CaAgBa [P-62m]
functional: ML-r2SCAN meta-GGA
interband ε2 (0.75 eV): 43